Surrogate-model predictions

crystal; theory; remark; work of separation [J/m²]
I4/mcm Ba3TiS5(001) on I4/mcm SrS2(112); ML-r²SCAN+rVV10; -; 0.78
orthorhombic Hf3AlN (010) covered by cubic TiC (100); ML-r²SCAN+rVV10; -; 3.74
Pm-3m YAg(110) on I-42d CuInSe2(110); ML-r²SCAN+rVV10; this method failed a lab check: work of separation; 1.81
cubic YPtSb (100) covered by trigonal NiTe2 (0001); ML-r²SCAN+rVV10; this method failed a lab check: work of separation; 1.09
orthorhombic Rb2S5 (001) covered by cubic HfN (100); ML-r²SCAN+rVV10; this method failed a lab check: work of separation; 2.17
tetragonal FePt (001) covered by orthorhombic Pd7Se4 (010); ML-r²SCAN+rVV10; -; 3.22
cubic CsAu (110) covered by rhombohedral BaSnF6 (11-20); ML-r²SCAN+rVV10; -; 0.38
cubic Mo (110) covered by tetragonal Hf3Ge2 (100); ML-r²SCAN+rVV10; -; 3.99
tetragonal Nb4N5 (001) covered by tetragonal FePt (001); ML-r²SCAN+rVV10; -; 2.86
La (111) coating on C54-structured TiSi2 (111); ML-r²SCAN+rVV10; this method has passed no lab check, and failed one on pairs that react; 2.62
orthorhombic HfGe2 (021) covered by cubic InTe (111); ML-r²SCAN+rVV10; -; 1.09
tetragonal TaMoN (001) covered by cubic HoTe (100); ML-r²SCAN+rVV10; -; 1.36
trigonal PtSe2 (0001) covered by hexagonal NiSb (10-11); ML-r²SCAN+rVV10; -; 1.08
Pb (111) coating on YAlO3 (100); ML-r²SCAN+rVV10; this method failed a lab check: a work of adhesion's change between two substrates; 0.6
P63/m Nb3Te4(10-10) on Fm-3m Au(110); ML-r²SCAN+rVV10; -; 1.49
cubic CoAl (100) covered by cubic Ag (100); ML-r²SCAN+rVV10; -; 3.73